Approximate values from a learned model for possibly hypothetical materials.

ML-r2SCAN gives the Yb–W exchange defect in Yb6WO12 (#148) (charge: 0) a formation energy of a pair of neighbouring anti-site defects of 2.31 eV.
ML-r2SCAN predicts that a neutral vacancy on the oxygen sublattice (V_O) in Li2HfWO6 (#7) (O-rich growth conditions) has an E_form of 5.66 eV.
ML-r2SCAN gives NdY7Ga14Co16B9 (#65) an intraband plasma frequency of 2.09 eV.
ML-r2SCAN+rVV10 predicts that ordered GeSe0.5Te0.5 (#11) (temperature: 300 K) has a κ_lat without phonon-isotope scattering of 2.17 W m-1 K-1.
ML-PBEsol predicts that the (110) facet of NpPd7 (#225) has a workfunction of 4.52 eV.
ML-HSE06 gives Ba3SrLi2Sb2Se2 (#9) a predicted energy band gap of 1.57 eV.
ML-r2SCAN+rVV10 predicts that KYHgSe3 (#63) has a formation energy from the elements of -1.42 eV/atom.
ML-r2SCAN+rVV10 gives the rhodium ditelluride/titanium trisulfide monolayer junction an unrelaxed W_sep of 0.33 J/m^2.